Machine-learning estimates, not calculations

Calculations on a tellurium–iodine defect pair (Te_P–I_P) in zincblende InP with ML-predicted hybrid DFT (HSE06) (remark: shallow levels aren't counted) yield a trap level Et − Ev (3+/+) of 0.98 eV.

Calculations on an iron–yttrium defect pair (Fe_i–Y_Al) in 2H-AlN with ML-estimated hybrid DFT (HSE06) (remark: shallow levels aren't counted) yield a trap level Et − Ev (0/-) of 5.59 eV.

With ML-predicted hybrid DFT (HSE06), we obtain for a vacancy–calcium defect pair (Va_Zr–Ca_Hf) in HfZrO4 (space group Pc, No. 7) (an ordered alloy) (remark: shallow levels aren't counted) a trap level Et − Ev (2-/3-) of 2.02 eV.

Calculations on an iron–aluminum defect pair (Fe_Hf–Al_Si) in zircon-type HfSiO4 with estimated hybrid DFT (HSE06) (remark: shallow levels aren't counted) yield a trap level Et − Ev (+/0) of 0.62 eV.

Calculations on a cobalt–silver defect pair (Co_i–Ag_Hf) in monoclinic HfO2 (space group P21/c, No. 14) with ML-predicted hybrid DFT (HSE06) (remark: shallow levels aren't counted) yield a trap level Et − Ev (+/0) of 1.21 eV.

With ML-estimated hybrid DFT (HSE06), we obtain for an iron–carbon defect pair (Fe_i–C_O) in cubic Y2O3 (space group Ia-3, No. 206) (remark: shallow levels aren't counted) a trap level Et − Ev (8+/7+) of 1.01 eV.

Calculations on Be on Si's site next to C on O's site in α-quartz SiO2 (space group P3221) with ML-predicted hybrid DFT (HSE06) (remark: shallow levels aren't counted) yield a trap level Et − Ev (2+/+) of 2.88 eV.

With ML-predicted hybrid DFT (HSE06), we obtain for a tungsten–phosphorus defect pair (W_Ga–P_Ga) in zincblende GaP (remark: shallow levels aren't counted) a trap level Et − Ev (0/-) of 1.82 eV.

With surrogate hybrid DFT (HSE06), we obtain for a nitrogen–chromium defect pair (N_i–Cr_i) in Si-I (remark: shallow levels aren't counted) a trap level Et − Ev (+/0) of 0.42 eV.

Calculations on a carbon–silicon defect pair (C_i–Si_Al) in alpha-Al2O3 with ML-estimated hybrid DFT (HSE06) (remark: shallow levels aren't counted) yield a trap level Et − Ev (3+/2+) of 2.17 eV.

With ML-hybrid DFT (HSE06), we obtain for a strontium–magnesium defect pair (Sr_Ga–Mg_Ga) in cubic GaAs (remark: shallow levels aren't counted) a trap level Et − Ev (0/-) of 0.28 eV.

With surrogate hybrid DFT (HSE06), we obtain for F on C's site next to Ge on C's site in C (space group Fd-3m) (remark: shallow levels aren't counted) a trap level Et − Ev (-/2-) of 4.41 eV.

Calculations on a cobalt–nitrogen defect pair (Co_i–N_O) in rutile GeO2 (space group P42/mnm, No. 136) with ML-predicted hybrid DFT (HSE06) (remark: shallow levels aren't counted) yield a trap level Et − Ev (3+/2+) of 0.27 eV.

Calculations on interstitial Cl next to interstitial Co in diamond-cubic Ge (space group Fd-3m) with surrogate hybrid DFT (HSE06) (remark: shallow levels aren't counted) yield a trap level Et − Ev (+/0) of 0.56 eV.

With estimated hybrid DFT (HSE06), we obtain for Sn on Ga's site next to W on Ga's site in beta-Ga2O3 (space group C2/m) (remark: shallow levels aren't counted) a trap level Et − Ev (4+/3+) of 1.47 eV.

Calculations on an indium–carbon defect pair (In_Sc–C_O) in C-type Sc2O3 with surrogate hybrid DFT (HSE06) (remark: shallow levels aren't counted) yield a trap level Et − Ev (-/2-) of 3.45 eV.

Calculations on Ca on Si's site next to a vacancy of Si in β-Si3N4 (space group P63/m) with estimated hybrid DFT (HSE06) (remark: shallow levels aren't counted) yield a trap level Et − Ev (0/-) of 1.74 eV.

With ML-estimated hybrid DFT (HSE06), we obtain for Ge on Cu's site next to a vacancy of O in Cu2O (space group Pn-3m) (remark: shallow levels aren't counted) a trap level Et − Ev (0/-) of 1.72 eV.

Calculations on an iron–carbon defect pair (Fe_Si–C_O) in sinoite (Si2N2O) with surrogate hybrid DFT (HSE06) (remark: shallow levels aren't counted) yield a trap level Et − Ev (-/2-) of 3.95 eV.

Calculations on a nitrogen–magnesium defect pair (N_O–Mg_Zn) in wurtzite ZnO (space group P63mc, No. 186) with ML-estimated hybrid DFT (HSE06) (remark: shallow levels aren't counted) yield a trap level Et − Ev (3+/0) of 0.45 eV.

With ML-predicted hybrid DFT (HSE06), we obtain for a sodium–vacancy defect pair (Na_i–Va_O) in bixbyite In2O3 (remark: shallow levels aren't counted) a trap level Et − Ev (2+/+) of 2.27 eV.

With surrogate hybrid DFT (HSE06), we obtain for a tin–gallium defect pair (Sn_Ti–Ga_Ti) in anatase TiO2 (remark: shallow levels aren't counted) a trap level Et − Ev (0/-) of 0.75 eV.

Calculations on a tin–nickel defect pair (Sn_C–Ni_Si) in 3C-SiC with ML-estimated hybrid DFT (HSE06) (remark: shallow levels aren't counted) yield a trap level Et − Ev (2+/+) of 0.34 eV.

Calculations on Ba on Zr's site next to N on O's site in monoclinic ZrO2 (space group P21/c) with ML-predicted hybrid DFT (HSE06) (remark: shallow levels aren't counted) yield a trap level Et − Ev (2+/0) of 2.04 eV.